Calculated results with some random noise added

{"formula": "A-type La2O3", "case": "oxygen-oxygen pair (O(i)–O(i))", "xc": "approximate HSE06", "E_bind (positive means attraction) for Fermi energy at the conduction band edge [eV]": 0.52}
{"formula": "ferroelectric orthorhombic HfO2", "case": "vacancy-silicon pair (V(Hf)–Si(Hf))", "xc": "approximate HSE06", "remark": "Si_Hf–v_Hf(-4) may not be converged; v_Hf(-4) may not be converged; v_Hf can rearrange into a lower defect", "E_bind (positive means attraction) for (Si(Hf)-V(Hf))⁴⁻ from Si(Hf)⁰ + V(Hf)⁴⁻ [eV]": 1.73}
{"formula": "ordered Hf0.5Zr0.5O2", "sg": "Pc, No. 7", "case": "vacancy-strontium pair (V(O)–Sr(Hf)), alloy in an ordered configuration", "xc": "approximate HSE06", "E_bind (positive means attraction) for (Sr(Hf)-V(O))⁰ from Sr(Hf)²⁻ + V(O)²⁺ [eV]": 2}
{"formula": "4H-SiC", "sg": "P63mc", "case": "B on Si's site next to B on Si's site", "xc": "approximate HSE06", "E_bind (positive means attraction) for (B(Si)-B(Si))⁻ from B(Si)⁻ + B(Si)⁰ [eV]": 0.06}
{"formula": "α-Al2O3", "sg": "R-3c", "case": "La on Al's site next to interstitial H", "xc": "approximate HSE06", "E_bind (positive means attraction) for Fermi energy at the conduction band edge [eV]": 0.43}
{"formula": "monoclinic ZrO2", "sg": "P21/c, No. 14", "case": "yttrium-carbon pair (Y(Zr)–C(O))", "xc": "approximate HSE06", "E_bind (positive means attraction) for (C(O)-Y(Zr))⁰ from C(O)⁺ + Y(Zr)⁻ [eV]": 0.16}
{"formula": "Si", "case": "zinc-germanium pair (Zn(Si)–Ge(Si))", "xc": "approximate HSE06", "E_bind (positive means attraction) for (Ge(Si)-Zn(Si))⁰ from Ge(Si)⁰ + Zn(Si)⁰ [eV]": 0.34}
{"formula": "Si2N2O", "sg": "Cmc21, No. 36", "case": "oxygen divacancy (V(O)–V(O))", "xc": "approximate HSE06", "E_bind (positive means attraction) for neutral defects [eV]": 0.45}
{"formula": "GaN", "case": "vacancy-scandium pair (V(N)–Sc(Ga))", "xc": "approximate HSE06", "E_bind (positive means attraction) for (Sc(Ga)-V(N))⁰ from Sc(Ga)⁰ + V(N)⁰ [eV]": 0.46}
{"formula": "AlN", "case": "calcium-calcium pair (Ca(Al)–Ca(Al))", "xc": "approximate HSE06", "E_bind (positive means attraction) for neutral defects [eV]": 0.19}
{"formula": "β-Ga2O3", "sg": "C2/m, No. 12", "case": "hydrogen-carbon pair (H(i)–C(O))", "xc": "approximate HSE06", "E_bind (positive means attraction) for (C(O)-H(i))⁻ from C(O)²⁻ + H(i)⁺ [eV]": 2.57}
{"formula": "cassiterite (SnO2)", "case": "vacancy-zinc pair (V(O)–Zn(Sn))", "xc": "approximate HSE06", "E_bind (positive means attraction) for Fermi energy at mid-gap [eV]": 2.53}